Rough figures, taken from calculations and perturbed at random.

For As substituting for Si in plane 2 (site 1, 4 Si neighbors) at the a-Ni0.50Si0.50/Si interface, sample 3, the ΔΦBn at the approximate r²SCAN (VASP, relaxed, k points: 4) level of theory is about -0.51 eV.
The value we adopt for the approximate r2SCAN meta-GGA migration barrier Em in the [0 1 0] direction of hydrogen diffusing interstitially in β-gallium sesquioxide (1+ charge state) is about 0.28 eV.
Evaluating the pair binding energy (neutral defects, isolated defects minus complex) for arsenic on a lattice site neighboring sulfur on a lattice site (As_{Si}–S_{Si}) in elemental silicon (Si) with approximate HSE06 hybrid DFT gives about 1.4 eV.
With approximate r²SCAN (Ansatz, unrelaxed, k points: 2, spin orbit: False), the energy of segregation from the bulk for the Sn dopant occupying Si site 1 in layer 3 of an amorphous Ti0.50(Si,Ge)0.50 contact to Si0.5Ge0.5 (1 Ge and 3 Si nearest neighbors, sample 13) is about 0.17 eV.
Based on approximate r2SCAN meta-GGA, the migration barrier Em in the [0 0 1] direction for Pt migration by the interstitial mechanism in ZrSiO4 (I41/amd, zircon-type, charge 0) is estimated at about 0.52 eV.
For the migration energy for two-dimensional diffusion in the (0 0 1) plane of indium diffusing interstitially in rhombohedral lanthanum aluminium oxide (1+ charge state) (remark: r2SCAN's barrier changed by -0.31 eV from the smaller supercell to the larger, so it may not be converged in the cell's size), approximate r2SCAN meta-GGA yields about 1.4 eV.
For Ga2AsSb (001) covered by Lu3Si5 (remark: this method failed a lab check: a barrier's change between two contacts on one III–V crystal; this method failed a lab check: a barrier's change between two nitrides or other such compounds on Si or Ge), the Schottky barrier height for electrons expected from approximate r²SCAN with HSE06 band edges is about -0.3 eV.
Within the approximate HSE06 hybrid DFT approximation, the metastable trap depth Ec − Et (+2/+1) for sulfur on the oxygen site neighboring sulfur on the oxygen site (S_{O}–S_{O}) in monoclinic hafnium(IV) oxide (P21/c, #14) (remark: a level of S_O–S_O may be missing) takes the value about 2.84 eV.
We consider nitrogen on the selenium site neighboring oxygen on the selenium site (N_{Se}–O_{Se}) in 2H-tungsten(IV) selenide, for which the approximate HSE06 hybrid DFT pair binding energy (Fermi energy at the valence band edge, isolated defects minus complex) is -0.27 eV.
Approximate r2SCAN meta-GGA predicts the ΔE_seg (bulk Si → interface) for Al in place of Ge or Si at the interface of Si0.75Ge0.25 on Si(001) (1.69×10¹⁴ per cm²) (remark: the alloy is an ordered stand-in) to be about -0.3 eV.
With exchange and correlation described by approximate HSE06 hybrid DFT, the trap level Et − Ev (+5/+3) for carbon on the oxygen site neighboring yttrium on the hafnium site (C_{O}–Y_{Hf}) in baddeleyite-type hafnium(IV) oxide (remark: C_O–Y_Hf(+5) has rearranged away from the named sites; C_O–Y_Hf(+5) may not be converged) is 2.46 eV.
What does approximate HSE06 hybrid DFT give for the pair binding energy (Fermi energy at the conduction band edge, isolated defects minus complex) of Sn on Ga's site next to interstitial O in InGaZnO4 (P2/m, an ordered alloy)? about 1.69 eV.
Result for P63/mmc MoTe2(0001) on P42/mnm ZnF2(100), approximate r²SCAN+rVV10 with HSE06 band edges level, band offset VBM(film) − VBM(substrate): 4.98 eV.
Approximate HSE06 hybrid DFT ΔEm for 3D migration for hydrogen diffusing interstitially in zinc monoselenide (ZnSe) (1+ charge state): 0.5 eV.
With approximate r²SCAN (VASP, relaxed), the energy of segregation from the bulk for B for Si in plane 1 (site 1, with 1 Ti, 1 Ge and 3 Si as neighbours) at a contact of amorphous Ti0.50(Si,Ge)0.50 on Si0.5Ge0.5, sample 18 is -0.85 eV.
For nitrogen on the oxygen site neighboring niobium on the hafnium site (N_{O}–Nb_{Hf}) in monoclinic hafnium(IV) oxide, the metastable donor ionization energy (+1/0) expected from approximate HSE06 hybrid DFT is about 4.3 eV.
If you need the band offset CBM(second layer) − CBM(first layer) for the GaAsSb (Sb fraction 0.75)/In0.125Al0.625Ga0.25Sb interface, (001) orientation, at the in-plane lattice constant of InAs, approximate HSE06+SOC gives 0.9 eV.
